Surrogate-model predictions

4H-SiC, N on the Si site next to a K atom at an interstitial site
functional: ML-HSE06
remark: shallow levels aren't counted
transition level above valence band (+1/0): 1.72 eV

α-quartz SiO2, boron replacing a silicon atom next to a copper interstitial
functional: estimated HSE06
binding energy (Fermi level at mid-gap): 1.67 eV